TaNb3Zn3CuIr4 (P63/mmc, #194) was studied in ML-r2SCAN, where its E_f equals -0.42 eV atom⁻¹.

tetragonal ZrO2(001)/cubic CaS(100), fit 2 was studied in ML-r²SCAN+rVV10 with HSE06 band edges, where its band offset VBM(film) − VBM(substrate) equals -2.87 eV.

Within ML-r²SCAN+rVV10, Y2Mn2Te5 (P-4m2) (at 300 K) is found to have a kL (no isotope scattering) of 1.60 W/m-K.

Within ML-r2SCAN, the (0001) surface of Ti6Mn4BeSi2Ru9 (P-3) is found to have a vacuum work function of 4.20 eV.

Within ML-r²SCAN+U, Ca4Cd2Mo4O15 (P-1, #2) is found to have an electron band mass of 2.64 m_0.

Within ML-HSE06, In vacancy in Ba2BiInS5 (Cmc21) (remark: further charges may be stable) is found to have a transition level ε(0/-) measured from the VBM of 0.73 eV.

Within ML-HSE06, MgTeSb (P21/m, #11) is found to have a predicted electronic band gap of 0.49 eV.

Within ML-r2SCAN, W4RhC3 (P-6m2) is found to have a modulus of rigidity of 219 GPa.

Within ML-r²SCAN+rVV10, Tl(0001) on SrO(110) (remark: this method failed a lab check) is found to have an ideal work of separation (W_sep) of 0.92 J/m^2.

Within ML-r²SCAN with HSE06's shift, a-Hf–Sr–Al–Ge–O (16.4 at.% Hf, 10.3 at.% Sr, 8.8 at.% Al, 2.7 at.% Ge and 61.8 at.% O) (remark: a learned potential made the glass; this method failed a lab check) is found to have a predicted Tauc gap of 5.50 eV.

amorphous Sn53Zr47 oxide was studied in ML-r²SCAN+rVV10 (remark: a learned potential made the glass), where its formation energy E_f equals -2.63 eV atom⁻¹.

Within ML-r2SCAN, NaSn2F9 (P-3c1) is found to have a hole eff. mass of 14.3 m_0.

Neutral Vac_Ag in SrAg2Se2 (Pnma, #62) (μ_Ag at the Ag-rich limit) was studied in ML-r2SCAN, where its E_f equals 0.42 eV.

Within ML-r2SCAN, the MgSc/a-HfO2 interface (remark: a learned potential made the glass) is found to have a W_sep (unrelaxed) of 2.83 J/m^2.

Within ML-r2SCAN, Ra and Si on each other's sites in Ra2SiO4 (Pnma, #62) (charge: 0) is found to have a defect formation energy E_form of a closely spaced antisite pair of 7.67 eV.

Within ML-r2SCAN, the (001) face of YO(OH) (P21/m, #11) is found to have a valence band maximum below the vacuum level of 4.76 eV.

a-AsTeSe (atomic ratio As:Te:Se = 45:38:17) was studied in ML-r²SCAN+rVV10 (remark: a learned potential made the glass), where its formation energy E_f equals 0.08 eV atom⁻¹.

SrCdZn3Se5 (P213, #198) was studied in ML-r²SCAN+rVV10, where its E_f equals -1.04 eV atom⁻¹.

Within ML-r2SCAN, La8Ir2Pd (C2/m, #12) is found to have a plasma energy of 2.24 eV.

Within ML-r2SCAN, Mo and V on each other's sites in MoV7 (P-6m2, #187) (charge: 0) is found to have a defect formation energy E_form of a closely spaced antisite pair of -0.20 eV.

Within an ML model of a dielectric-dependent hybrid + SOC, β-Al0.25In0.5Ga1.25O3/β-Ga1.5In0.5O3 on β-Al0.25In0.25Ga1.5O3(010) (remark: this method failed a lab check) is found to have a band offset VBM(first layer) − VBM(second layer) of 0.09 eV.

Sr4S3Se (P-4m2) was studied in ML-r2SCAN, where its isotope-pure κph at T = 300 K, averaged over directions (BTE, r2SCAN) equals 8.0 W/m-K.

Within ML-PBEsol, the (100) surface of Mn2IrGa (F-43m) is found to have a vacuum work function of 4.18 eV.

Within ML-r2SCAN, a-Zr–Si–Ga–Hf–O (20.6 at.% Zr, 7.1 at.% Si, 3 at.% Ga, 3 at.% Hf and 66.2 at.% O) (remark: a learned potential made the glass) is found to have a dielectric constant κ (static) of 16.8.

Os(0001) on CaO(110) was studied in ML-r²SCAN+rVV10 with HSE06 band edges, where its n-type SBH equals 2.27 eV.

a-B–Al–Si–W–O (22.1 at.% B, 13.2 at.% Al, 1.9 at.% Si, 1.5 at.% W and 61.3 at.% O) was studied in ML-r²SCAN+rVV10 (remark: a learned potential made the glass), where its Young's modulus (Y) equals 56 GPa.

Within ML-r2SCAN, a-AgSiSbSe (atomic ratio Ag:Si:Sb:Se = 12:21:30:37) (remark: a learned potential made the glass) is found to have a dielectric constant κ (static) of 21.5.

ε-GaSe(0001)/trigonal Si3N4(10-10) was studied in ML-r²SCAN+rVV10 with HSE06 band edges, where its band offset VBM(film) − VBM(substrate) equals 0.43 eV.

amorphous Ba62Si38 oxynitride with 7% N was studied in ML-r²SCAN with HSE06's shift (remark: a learned potential made the glass; this method failed a lab check), where its predicted Tauc gap equals 4.51 eV.

Within ML-HSE06 + SOC, the interface of In0.8125Al0.1875As with GaAs0.875Sb0.125 on InP(110) (remark: this method failed a lab check) is found to have a band offset CBM(second layer) − CBM(first layer) of -0.11 eV.

amorphous In65Ta21H14 oxide was studied in ML-r²SCAN+rVV10 (remark: a learned potential made the glass), where its formation energy E_f equals -2.12 eV atom⁻¹.

Within ML-r2SCAN, Ba8Sr2Ca (C2/m) is found to have a plasma energy of 1.20 eV.